Surrogate-model predictions

compound & symmetry & system & theory & binding energy (neutral defects, isolated defects minus complex) [eV] \\
\hline
beta-Si3N4 & P63/m & Ca on Si's site next to Nb on Si's site & surrogate hybrid DFT (HSE06) & 3.1 \\